Machine-learning estimates, not calculations

Q: What does ML-r2SCAN+rVV10 give for Pmmm KAuO2 (001) covered by Pbcn W2C (101) (remark: this method failed a lab check: work of separation)?
A: The work of separation per unit area is 0.45 J/m^2.

Q: What does ML-r2SCAN+rVV10 give for P21212 Pd7Se4(100) on P63/mmc LiO(10-10) (remark: this method failed a lab check: work of separation)?
A: The work of separation per unit area is 0.6 J/m^2.

Task: estimate the ML-r2SCAN+rVV10 result for I4/mcm KInTe2 (100) covered by Im-3m Mo (111) (remark: this method failed a lab check: work of separation).
Answer: work of separation per unit area 1.96 J/m^2

Q: What does ML-r2SCAN+rVV10 give for the Cu (001)/MnP-type PdSi (011) interface (remark: this method has passed no lab check, and failed one on pairs that react)?
A: The interface separation energy is 2.8 J/m^2.

Q: What does ML-r2SCAN+rVV10 give for Im-3m Mo(111) on P4/mmm CoPt(100)?
A: The work of separation per unit area is 4.72 J/m^2.

Task: estimate the ML-r2SCAN+rVV10 result for Cd(0001) on SiO2(101) (α-cristobalite structure) (remark: this method failed a lab check: a work of adhesion's change between two substrates).
Answer: interface separation energy 0.27 J/m^2

Q: What does ML-r2SCAN+rVV10 give for R-3 Y6WO12 (10-11) covered by I4/mmm In (110) (remark: this method failed a lab check: work of separation)?
A: The work of separation per unit area is 0.95 J/m^2.

Q: What does ML-r2SCAN+rVV10 give for I4/mcm Ir3Si (101) covered by Pm-3m HoMg (110)?
A: The work of separation per unit area is 4.14 J/m^2.

Q: What does ML-r2SCAN+rVV10 give for P4mm BaTiO3 (110) covered by P4/mmm CuAu (110) (remark: this method failed a lab check: work of separation)?
A: The work of separation per unit area is 1 J/m^2.

Q: What does ML-r2SCAN+rVV10 give for Im-3m Mo (100) covered by Fd-3m LiGa (100)?
A: The work of separation per unit area is 3.8 J/m^2.

Task: estimate the ML-r2SCAN+rVV10 result for R-3m RbDyS2 (0001) covered by I222 Ag2BaSnSe4 (010).
Answer: work of separation per unit area 0.31 J/m^2

Q: What does ML-r2SCAN+rVV10 give for P-3m1 HfSe2 (0001) covered by Fd-3m LuRh2 (111) (remark: this method failed a lab check: work of separation)?
A: The work of separation per unit area is 1.31 J/m^2.

Q: What does ML-r2SCAN+rVV10 give for P-421c Pd4Se(100) on Im-3m Ta(110)?
A: The work of separation per unit area is 5.06 J/m^2.

Q: What does ML-r2SCAN+rVV10 give for C2/c LaNbO4 (110) covered by Fm-3m CaO (100)?
A: The work of separation per unit area is 0.81 J/m^2.

Task: estimate the ML-r2SCAN+rVV10 result for Pnma Mg2SiO4 (100) covered by Pnma LaBO3 (011).
Answer: work of separation per unit area 2.01 J/m^2

Task: estimate the ML-r2SCAN+rVV10 result for I4/mmm VNi3 (112) covered by Pm-3m VIr3 (100).
Answer: work of separation per unit area 5.67 J/m^2

Q: What does ML-r2SCAN+rVV10 give for Fm-3m ThO2 (111) covered by Pmmn Cu3Sn (100) (remark: this method failed a lab check: work of separation)?
A: The work of separation per unit area is 0.65 J/m^2.

Task: estimate the ML-r2SCAN+rVV10 result for Pnma NiGe (001) covered by Fm-3m Pt (100).
Answer: work of separation per unit area 4.1 J/m^2

Q: What does ML-r2SCAN+rVV10 give for the Rh (001)/Ti-terminated 211 MAX-type Ti2SnC (0001) interface (remark: this method has passed no lab check, and failed one on pairs that react)?
A: The interface separation energy is 6.25 J/m^2.

Task: estimate the ML-r2SCAN+rVV10 result for I4/mmm Sm2O2Te (101) covered by Pnma Pt2Ge3 (100) (remark: this method failed a lab check: work of separation).
Answer: work of separation per unit area 1.33 J/m^2

Task: estimate the ML-r2SCAN+rVV10 result for Pnma SnSe (100) covered by Pnma Sn2S3 (001).
Answer: work of separation per unit area 0.27 J/m^2

Q: What does ML-r2SCAN+rVV10 give for Fm-3m RbI (110) covered by Fd-3m HfMo2 (110) (remark: this method failed a lab check: work of separation)?
A: The work of separation per unit area is 0.76 J/m^2.

Task: estimate the ML-r2SCAN+rVV10 result for Im-3m Cr (111) covered by Fd-3m LiZn (111).
Answer: work of separation per unit area 2.96 J/m^2

Task: estimate the ML-r2SCAN+rVV10 result for Pm-3m CsPbCl3 (100) covered by Pnma Sb2S3 (101).
Answer: work of separation per unit area 0.33 J/m^2